compound  method  remark  electron barrier [eV]
Ag(100) contact to ML HfS2  ML-r2SCAN+rVV10 with HSE06 band edges  this method failed a lab check  0.25
ZrTe2 contact to ML InSe  ML-r2SCAN+rVV10 with HSE06 band edges  this method failed a lab check  0.95
In(101) contact to ML PtSe2  ML-r2SCAN+rVV10 with HSE06 band edges  this method failed a lab check  0.62
monolayer MoSi2N4 on Td-MoTe2  ML-r2SCAN+rVV10 with HSE06 band edges  this method failed a lab check  1.03
NbSe2 contact to ML MoSi2N4  ML-r2SCAN+rVV10 with HSE06 band edges  this method failed a lab check  1.90
Pd(110) contact to ML Sb2Te3  ML-r2SCAN+rVV10 with HSE06 band edges  this method failed a lab check  0.07
NbS2 contact to ML PdS2  ML-r2SCAN+rVV10 with HSE06 band edges  this method failed a lab check  1.66
monolayer InSe on Ti2CCl2  ML-r2SCAN+rVV10 with HSE06 band edges  this method failed a lab check  0.70